compound & symmetry & system & theory & remark & result \\
\hline
LaPuO2Br & P21/m & - & ML-r2SCAN shifted to the HSE06 gap & - & refractive index at 589 nm 2.27 \\
Nb3V2Mo & Cmmm & - & ML-r²SCAN & - & interband ε2 (3 eV) 21.4 \\
AgMgInTe3 & Cm & - & ML-r2SCAN+rVV10 & - & distance to the next valence band 0.296 eV \\
PtFe8 & I4/mmm & - & ML-r²SCAN & - & Young's modulus 193 GPa \\
KBa2IO6 & P2_1/c & - & ML-r²SCAN & - & distance to the next conduction band 0.40 eV \\
Zn3InN3 & P2/m & - & ML-r²SCAN & - & absorption of a small sphere in water (400 to 700 nm) 7.52 μm²/μm³ \\
NaPt2S3 & P-3m1 & point defect H_i, in the growth that favours it most & ML-r2SCAN+rVV10 with HSE06 band edges & further charges may be stable & formation energy with Fermi level at valence band top (charge +1) 0.56 eV \\
O4H4CuIN2S & P-1 & - & ML-r2SCAN + spin-orbit coupling & - & conduction spin splitting coefficient α 0.0000 eV Å \\
PdGeSe3 & C2/m & - & ML-r2SCAN+rVV10 & - & estimated gap slope with log volume 2.58 eV \\
amorphous Nb0.61Zr0.3Al0.09O1.67N0.39 & - & - & ML-r2SCAN+rVV10 & a learned potential made the glass & mean bond length 2.046 Å \\
BaRh3Ga2 & Fmmm & - & ML-r²SCAN & - & elastic constant (C12) 70 GPa \\
Sn4Ta3Ru & Im-3m & - & ML-r²SCAN & - & largest atomic moment 0.57 μB \\
Be3MnO4 & Pmmm & - & ML-r2SCAN+U & - & distance to the next valence band of its spin 0.159 eV \\
YH3N4NaO2 & P2_1/c & - & ML-r2SCAN + spin-orbit coupling & - & valence spin splitting 0.00 meV \\
Fe3Rh2Ir & Cmmm & - & ML-r²SCAN & - & lowest plasma frequency 3.72 eV \\
Ba5Ca2Ni3 & Cmc2_1 & - & ML-r²SCAN & - & states at Fermi level 0.65 per eV per atom \\